Approximate values from a learned model for real and hypothetical materials (not simulated directly):

* Pa1 Pb2 Rb3 S6 in C2/m, no. 12: ML-r2SCAN+rVV10 average electron effective mass 21.2 m_e
* Ag1 F6 Hg1 Y1 in P-31c, no. 163: ML-r²SCAN average electron effective mass 0.64 m_e
* Cs2 Ni1 O12 Sm3 in P-1, no. 2: ML-r²SCAN average electron effective mass 9.4 m_e
* Ga2Ag3Sb3F14 in Pc: ML-r²SCAN average electron effective mass 1.41 m_e
* C12H18SnO14S2 in P-1, no. 2: ML-r2SCAN+U+rVV10 average electron effective mass 6.6 m_e
* Bi1 La1 O4 Rb2 in P2/m, no. 10: ML-r2SCAN+rVV10 average electron effective mass 0.59 m_e
* Mn1 O12 Ti1 V4 in C2, no. 5: ML-r2SCAN+U average electron effective mass 5.0 m_e
* Rb2Cu2SeS in Amm2: ML-r2SCAN+rVV10 average electron effective mass 0.47 m_e
* RbCuBr4 in P-1: ML-r2SCAN+U+rVV10 average electron effective mass 1.37 m_e
* La2 Rb3 Te6 U1 in C2/m, no. 12: ML-r2SCAN+rVV10 average electron effective mass 0.59 m_e
* KCsMg2F6 in P4/mmm: ML-r²SCAN average electron effective mass 0.52 m_e
* Na2 Pd1 Rh2 Se6 in C2/m, no. 12: ML-r²SCAN average electron effective mass 0.65 m_e